| Crystal | Symmetry | Theory | Result |
|---|---|---|---|
| Yb3MgAu8 | Pc | ML-r²SCAN | Im ε_inter at ħω = 0.5 eV 117 |
| Pb7WO16 | Immm | ML-GGA-PBEsol | net magnetization 0.00 μB per atom |